Machine-learning estimates for real and hypothetical materials (not first-principles results).

With ML-r²SCAN shifted to the HSE06 gap, we obtain for HfNH (P222₁) a direct optical absorption coefficient α at λ = 589 nm of 0.0 per μm.

With ML-r²SCAN shifted to the HSE06 gap, we obtain for K3BeH5 (I4/mcm) a direct optical absorption coefficient α at λ = 589 nm of 0.0 per μm.

With ML-r²SCAN shifted to the HSE06 gap, we obtain for NaBO₂ (R-3c) a direct optical absorption coefficient α at λ = 589 nm of 0.0 per μm.

With ML-r²SCAN+rVV10 shifted to the HSE06 gap, we obtain for K₂PuI₄Br₂ (C2/m) a direct optical absorption coefficient α at λ = 589 nm of 6.6 per μm.

Calculations on Ba₂GeO₃ (P2₁3) with ML-r²SCAN shifted to the HSE06 gap yield a direct optical absorption coefficient α at λ = 589 nm of 0.0 per μm.

With ML-r²SCAN+U shifted to the HSE06 gap, we obtain for AgVO(PO₄) (C2/c) a direct optical absorption coefficient α at λ = 589 nm of 5.5 per μm.

With ML-r²SCAN shifted to the HSE06 gap, we obtain for BaCa12Mg7Si7O34 (P-1) a direct optical absorption coefficient α at λ = 589 nm of 0.0 per μm.

Calculations on CsRbTe (Cmc21) with ML-r²SCAN+rVV10 shifted to the HSE06 gap yield a direct optical absorption coefficient α at λ = 589 nm of 0.0 per μm.

With ML-r²SCAN+rVV10 shifted to the HSE06 gap, we obtain for Na2SrPbI6 (P1) a direct optical absorption coefficient α at λ = 589 nm of 0.0 per μm.

Calculations on C15H9NO4S (P-1) with ML-r²SCAN+rVV10 shifted to the HSE06 gap yield a direct optical absorption coefficient α at λ = 589 nm of 0.0 per μm.

Calculations on copper chromium oxide (Cu₃CrO₄) (Fm-3c) with ML-r²SCAN+U shifted to the HSE06 gap yield a direct optical absorption coefficient α at λ = 589 nm of 4.1 per μm.

Calculations on sodium lithium zirconium sulfide (NaLiZrS₃) (P2₁/m) with ML-r²SCAN shifted to the HSE06 gap yield a direct optical absorption coefficient α at λ = 589 nm of 0.0 per μm.

With ML-r²SCAN+U shifted to the HSE06 gap, we obtain for Y₂MnSi₄O₁₂ (C2) a direct optical absorption coefficient α at λ = 589 nm of 0.0 per μm.

With ML-r²SCAN shifted to the HSE06 gap, we obtain for rubidium gadolinium plutonium oxide (Rb₄Gd₃PuO₈) (R-3m) a direct optical absorption coefficient α at λ = 589 nm of 0.0 per μm.

Calculations on SeI (P-1) with ML-r²SCAN+rVV10 shifted to the HSE06 gap yield a direct optical absorption coefficient α at λ = 589 nm of 0.8 per μm.

Calculations on strontium yttrium uranium oxide (Sr₃Y₂UO₉) (P-3m1) with ML-r²SCAN shifted to the HSE06 gap yield a direct optical absorption coefficient α at λ = 589 nm of 0.0 per μm.